Estimates for ideal, clean interfaces

Fm-3m ScB12(110) on Fm-3m PbS(110) | ML-predicted r2SCAN+rVV10 (remark: this method failed a lab check: work of separation) | interfacial work of separation 1.84 J m-2
Ti(0001)/BaF2(111) interface | ML-predicted r2SCAN+rVV10 (remark: this method failed a lab check: a work of adhesion's change between two substrates) | interfacial work of separation 0.97 J m-2
NbP(001)/AgAlTe2(101) junction | ML-predicted r2SCAN+rVV10 (remark: this method failed a lab check: work of separation) | interfacial work of separation 2.42 J m-2
FeSe2(001)/AgScO2(0001) junction | ML-predicted r2SCAN+rVV10 | interfacial work of separation 1.25 J m-2
tetragonal YSi2(101)/LiRhO2(10-14) junction | ML-predicted r2SCAN+rVV10 (remark: this method failed a lab check: work of separation) | interfacial work of separation 2.77 J m-2
Pm-3m YAg(100) on P63/mmc MoTe2(0001) | ML-predicted r2SCAN+rVV10 (remark: this method failed a lab check: work of separation) | interfacial work of separation 1.5 J m-2
NbSe2(0001)/NiMnSb(111) junction | ML-predicted r2SCAN+rVV10 | interfacial work of separation 1.69 J m-2
Cr2AlC(0001)/Au(110) junction | ML-predicted r2SCAN+rVV10 | interfacial work of separation 3.38 J m-2
Pmc21 ScAlN2(010) [wurtzite (10-10)] on I41/a HfGeO4(001) | ML-predicted r2SCAN+rVV10 | interfacial work of separation 1.79 J m-2
NiSi(001)/BeS(110) junction | ML-predicted r2SCAN+rVV10 (remark: this method failed a lab check: work of separation) | interfacial work of separation 1.34 J m-2
Pm-3m Ba3SnO(100) on Fd-3m YRh2(100) | ML-predicted r2SCAN+rVV10 | interfacial work of separation 2.49 J m-2
Sn(110)/SiC(111)B [F-43m] junction | ML-predicted r2SCAN+rVV10 (remark: this method failed a lab check: work of separation) | interfacial work of separation 2.22 J m-2
Co2AlSi2(0001)/TiO2(110) [P42/mnm] junction | ML-predicted r2SCAN+rVV10 (remark: this method failed a lab check: work of separation) | interfacial work of separation 1.03 J m-2
P-31c Ti3O(10-10) on P6/mmm TiB2(0001) | ML-predicted r2SCAN+rVV10 | interfacial work of separation 5.32 J m-2
Mo(100)/GaSe(0001) [P63/mmc] junction | ML-predicted r2SCAN+rVV10 (remark: this method failed a lab check: work of separation) | interfacial work of separation 1.66 J m-2
Ti2InN(0001)/TaSe3(10-1) junction | ML-predicted r2SCAN+rVV10 | interfacial work of separation 2.67 J m-2
R-3m PdCoO2(01-12) on Pm-3m Ti3InN(100) | ML-predicted r2SCAN+rVV10 | interfacial work of separation 3.6 J m-2
Pnma GaO2H(100) on I4/mmm Rb2CaH4(001) | ML-predicted r2SCAN+rVV10 | interfacial work of separation 0.33 J m-2
P6222 NbGe2(0001) on P63/mmc PdTe(0001) | ML-predicted r2SCAN+rVV10 | interfacial work of separation 2.77 J m-2
Ta3AlC2(0001)/Sm2O2Te(103) junction | ML-predicted r2SCAN+rVV10 (remark: this method failed a lab check: work of separation) | interfacial work of separation 2.22 J m-2
P63/mmc Tb(10-10) on P213 PdGa(100) | ML-predicted r2SCAN+rVV10 | interfacial work of separation 2.88 J m-2
SrPd2(100)/Si3Ge(110) [diamond structure (100)] junction | ML-predicted r2SCAN+rVV10 (remark: this method failed a lab check: work of separation) | interfacial work of separation 3.24 J m-2
HoTl(100)/Ti2AlN(0001) junction | ML-predicted r2SCAN+rVV10 | interfacial work of separation 3.3 J m-2
BaSiN2(010)/HgF2(110) junction | ML-predicted r2SCAN+rVV10 | interfacial work of separation 1.31 J m-2
Cmcm ZrGe2(010) on R-3c LaAlO3(0001) | ML-predicted r2SCAN+rVV10 (remark: this method failed a lab check: work of separation) | interfacial work of separation 1.07 J m-2
Tl(0001)/HfSi(111) interface | ML-predicted r2SCAN+rVV10 (remark: this method has passed no lab check, and failed one on pairs that react) | interfacial work of separation 1.36 J m-2
P6/mmm ThNi2(10-10) on Pm-3m BaMoO3(110) | ML-predicted r2SCAN+rVV10 | interfacial work of separation 2.32 J m-2
CaZn2As2(10-11)/ilmenite-type CaSnO3(01-12) junction | ML-predicted r2SCAN+rVV10 | interfacial work of separation 0.95 J m-2
ZrH2(101)/IrGe(011) junction | ML-predicted r2SCAN+rVV10 | interfacial work of separation 2.71 J m-2
VTc(110)/SnF3(110) junction | ML-predicted r2SCAN+rVV10 (remark: this method failed a lab check: work of separation) | interfacial work of separation 2.13 J m-2
Pt(110)/WC(11-20) junction | ML-predicted r2SCAN+rVV10 | interfacial work of separation 5.16 J m-2
Pt2Si3(0001)/Ti4O5(001) junction | ML-predicted r2SCAN+rVV10 | interfacial work of separation 2.1 J m-2